Estimates, from a fitted model

# ML-estimated forbidden gap [electron volts]; ML-estimated volume per atom [Å³]; ML-estimated volume modulus [GPa]; ML-estimated formation enthalpy [eV per atom]
LiCuSnHgS₄: 1.2 21.6 55 -0.61
CaRbGa₃O₆: 4.7 14.27 79 -2.4
MgAg₂GeSe₄: 1.9 25.2 49 -0.54
InP₄: 0.9 20.3 57 -0.16
CoBr₁.₉₆Cl₀.₀₄: 3.7 25.3 17 -0.74
ZnGe₀.₀₅Si₀.₉₅As₂: 1.8 21.5 75 -0.24
BrLu2O4Y: 5.5 16.18 100 -3.7
Al0.2In0.8Sb: 0.55 32.9 49 -0.18
Cd₀.₃Ga₀.₇Sb₀.₈Te₀.₂: 0.72 29.7 53 -0.24
BN₀.₉₈Sb₀.₀₂: 5.0 7.76 220 -1.3
Dy₂Ir₅O₁₃ (#2): 0.50 11.84 200 -1.6
AgCdBO₃: 2.8 12.53 100 -1.6
dysprosium oxide fluoride (DyOF) (#166): 6.8 13.13 140 -4.2
ZnY₂Te₄: 1.0 32.0 43 -1.3
ZnCo₂S₄: 1.0 16.06 110 -0.62
Li₃.₅₄Fe₁.₄₆TeO₆: 2.4 11.28 74 -1.9
B₆P₀.₂As₀.₈: 3.3 9.21 160 -0.27
Pnma SmFeO2.97C0.03: 2.1 11.58 180 -2.8
Ag₃Ce(PS₄)₂: 2.3 22.0 37 -0.73
Rb₂As₂PdSe₆: 1.4 29.4 17 -0.58
VO₃ (#221): 1.5 12.34 110 -2.0
MgSb2S4: 1.7 24.1 28 -0.67
Pb₀.₉Bi₀.₁Te₀.₄₅Se₀.₃₅S₀.₂: 0.27 30.4 44 -0.40
Mg₂O₅S₂Sc₂Sr₃: 3.6 15.15 100 -2.9
NdNb7O12: 0.58 12.26 190 -2.8
NaInGa₂SiS₇: 3.4 22.5 35 -1.0
Ag₂CdGeS₃.₃₃Te₀.₆₇: 1.8 23.9 52 -0.38
Li₃GaP₂: 2.2 16.35 49 -0.74
CsPbBr₂.₃₃Cl₀.₆₇: 2.5 38.1 16 -1.5
ZnIn₂Se₂.₁₆Te₁.₈₄: 1.6 29.5 35 -0.60
In1.82Zn0.18O3: 3.6 12.79 170 -1.9
BaCu₁.₂₅Ag₀.₇₅SnS₄: 2.0 24.1 49 -0.9